Machine-learning estimates, not calculations

surrogate HSE run on monoclinic ZrO2 (P21/c), Ga on Zr's site next to a vacancy of Zr finished: complex binding energy (energy released on pairing) for Ga_Zr^{-1} + V_Zr^{-4} -> (Ga_Zr-V_Zr)^{-5} = -0.16 eV
ML-estimated HSE run on cassiterite (SnO2), Ta on the Sn site adjacent to Be in an interstitial position (remark: shallow levels aren't counted) finished: E(+1/+3) - E_VBM = 2.74 eV
ML-estimated HSE run on 4H-SiC (P63mc), Pt on C's site next to interstitial Cu finished: complex binding energy (energy released on pairing) for Pt_C^{0} + Cu_i^{+1} -> (Pt_C-Cu_i)^{+1} = 0.79 eV
ML-estimated HSE run on low quartz (SiO2), Zr on the Si site adjacent to Be in an interstitial position finished: complex binding energy (energy released on pairing) for Zr_Si^{0} + Be_i^{+2} -> (Zr_Si-Be_i)^{+2} = 0.39 eV
ML-r²SCAN run on rhombohedral YOF, Pt interstitial migration, q = 0 finished: migration barrier = 1.44 eV
ML-HSE run on Al1 As1, Co interstitial migration, q = -1 finished: migration barrier = 0.65 eV
ML-HSE run on Al1 N1, Cd on the Al site adjacent to a vacancy on the Al sublattice finished: complex binding energy (energy released on pairing) for Cd_Al^{0} + V_Al^{+1} -> (Cd_Al-V_Al)^{+1} = 0.79 eV
ML-estimated HSE run on Hf1 O4 Si1 (I41/amd, No. 141), Al on the Hf site adjacent to a native Hf interstitial finished: complex binding energy (energy released on pairing) for neutral pair from neutral constituents = 6.46 eV
estimated HSE run on ordered Hf0.5Zr0.5O2 (Pc, No. 7), B on the Hf site adjacent to La on the Zr site, ordered mixed crystal finished: complex binding energy (energy released on pairing) for B_Hf^{-1} + La_Zr^{-1} -> (B_Hf-La_Zr)^{-2} = 0.61 eV
surrogate r²SCAN run on wurtzite BeO, Ta interstitial migration, q = 0 finished: migration barrier = 1.74 eV
ML-predicted HSE run on quartz-type GeO2, Cu on the Ge site adjacent to S on the O site finished: complex binding energy (energy released on pairing) for Cu_Ge^{-2} + S_O^{0} -> (Cu_Ge-S_O)^{-2} = 1.58 eV
ML-predicted HSE run on Ga1 N1, La on the Ga site adjacent to Sc on the Ga site finished: complex binding energy (energy released on pairing) for La_Ga^{+1} + Sc_Ga^{0} -> (La_Ga-Sc_Ga)^{+1} = 0.08 eV